Properties predicted by machine learning for possibly hypothetical materials

Q: What does ML-r2SCAN give for Co5IrSe8 in F-43m (remark: without LO-TO splitting)?
A: The highest-frequency Γ mode without LO–TO splitting is 286 cm^-1.

Q: What does ML-r2SCAN+U give for BaPr2Ti3O10 in Cmcm (remark: without LO-TO splitting)?
A: The highest-frequency Γ mode without LO–TO splitting is 862 cm^-1.

Task: estimate the ML-r2SCAN+rVV10 result for Ca6Te5Se in C2/m (remark: without LO-TO splitting).
Answer: highest-frequency Γ mode without LO–TO splitting 215 cm^-1

Q: What does ML-HSE06 give for ThHf2O6 in C2/m (remark: without LO-TO splitting)?
A: The highest-frequency Γ mode without LO–TO splitting is 734 cm^-1.

Task: estimate the ML-r2SCAN+rVV10 result for Bi4MgS7 in Cc (remark: without LO-TO splitting).
Answer: highest-frequency Γ mode without LO–TO splitting 329 cm^-1

Task: estimate the ML-r2SCAN result for cesium hexafluoroaluminate in R-3 (remark: without LO-TO splitting).
Answer: highest-frequency Γ mode without LO–TO splitting 593 cm^-1

Q: What does ML-r2SCAN give for CaVTeO6 in P-31c (remark: without LO-TO splitting)?
A: The highest-frequency Γ mode without LO–TO splitting is 722 cm^-1.

Q: What does ML-r2SCAN give for La14YSn7O29 in I4/mmm (remark: without LO-TO splitting)?
A: The highest-frequency Γ mode without LO–TO splitting is 602 cm^-1.

Q: What does ML-r2SCAN+rVV10 give for RbLaTe4 in P4/nbm (remark: without LO-TO splitting)?
A: The highest-frequency Γ mode without LO–TO splitting is 182 cm^-1.

Task: estimate the ML-r2SCAN result for InCoH3F3 in R-3 (remark: without LO-TO splitting).
Answer: highest-frequency Γ mode without LO–TO splitting 2595 cm^-1

Task: estimate the ML-r2SCAN result for RhFeIrGa in F-43m (remark: without LO-TO splitting).
Answer: highest-frequency Γ mode without LO–TO splitting 239 cm^-1

Q: What does ML-r2SCAN give for Zr3InSb4N in P42212 (remark: without LO-TO splitting)?
A: The highest-frequency Γ mode without LO–TO splitting is 475 cm^-1.

Task: estimate the ML-r2SCAN+rVV10 result for Sc2SiSe5 in C2/m (remark: without LO-TO splitting).
Answer: highest-frequency Γ mode without LO–TO splitting 480 cm^-1

Q: What does ML-r2SCAN give for Si2GaAsO8 in Cmmm (remark: without LO-TO splitting)?
A: The highest-frequency Γ mode without LO–TO splitting is 927 cm^-1.

Task: estimate the ML-r2SCAN result for Ca3Co(CN)3 in P63/m (remark: without LO-TO splitting).
Answer: highest-frequency Γ mode without LO–TO splitting 1820 cm^-1

Task: estimate the ML-r2SCAN+rVV10 result for SrCu4As2 in R-3m (remark: without LO-TO splitting).
Answer: highest-frequency Γ mode without LO–TO splitting 219 cm^-1

Task: estimate the ML-r2SCAN result for petalite (LiAlSi4O10) (remark: without LO-TO splitting).
Answer: highest-frequency Γ mode without LO–TO splitting 1266 cm^-1

Task: estimate the ML-r2SCAN result for CaVPO6 in P312 (remark: without LO-TO splitting).
Answer: highest-frequency Γ mode without LO–TO splitting 854 cm^-1

Q: What does ML-r2SCAN give for Hf15TiO32 in R3m (remark: without LO-TO splitting)?
A: The highest-frequency Γ mode without LO–TO splitting is 784 cm^-1.

Task: estimate the ML-r2SCAN result for CsCl-type TaMo (remark: without LO-TO splitting).
Answer: highest-frequency Γ mode without LO–TO splitting 201 cm^-1

Q: What does ML-r2SCAN give for Sm2ReSe5 in P4/n (remark: without LO-TO splitting)?
A: The highest-frequency Γ mode without LO–TO splitting is 260 cm^-1.

Q: What does ML-r2SCAN+rVV10 give for palladium selenite in P21/m (remark: without LO-TO splitting)?
A: The highest-frequency Γ mode without LO–TO splitting is 788 cm^-1.

Q: What does ML-r2SCAN+rVV10 give for Mn2AsP3H12C4O12 in R-3m (remark: without LO-TO splitting)?
A: The highest-frequency Γ mode without LO–TO splitting is 3392 cm^-1.

Q: What does ML-r2SCAN give for Ra3YIr2O9 in P63/mmc (remark: without LO-TO splitting)?
A: The highest-frequency Γ mode without LO–TO splitting is 771 cm^-1.

Q: What does ML-r2SCANh give for Al2Hf5O13 in P2/m (remark: without LO-TO splitting)?
A: The highest-frequency Γ mode without LO–TO splitting is 886 cm^-1.

Task: estimate the ML-r2SCAN+rVV10 result for VSe6Cl3 in R-3c (remark: without LO-TO splitting).
Answer: highest-frequency Γ mode without LO–TO splitting 322 cm^-1

Task: estimate the ML-r2SCAN result for barium platinate in P63cm (remark: without LO-TO splitting).
Answer: highest-frequency Γ mode without LO–TO splitting 626 cm^-1

Q: What does ML-r2SCAN+rVV10 give for RuOCl2 in Immm (remark: without LO-TO splitting)?
A: The highest-frequency Γ mode without LO–TO splitting is 698 cm^-1.

Q: What does ML-r2SCAN give for Cu4Os3Ru2O13 in P4/mmm (remark: without LO-TO splitting)?
A: The highest-frequency Γ mode without LO–TO splitting is 728 cm^-1.

Q: What does ML-r2SCAN give for BaSr2Bi8Rh4 in P-3m1 (remark: without LO-TO splitting)?
A: The highest-frequency Γ mode without LO–TO splitting is 187 cm^-1.

Task: estimate the ML-r2SCAN+rVV10 result for CaGa2GeSe6 in P1 (remark: without LO-TO splitting).
Answer: highest-frequency Γ mode without LO–TO splitting 299 cm^-1

Q: What does ML-r2SCAN give for C6H10HgO2 in P-3m1 (remark: without LO-TO splitting)?
A: The highest-frequency Γ mode without LO–TO splitting is 3235 cm^-1.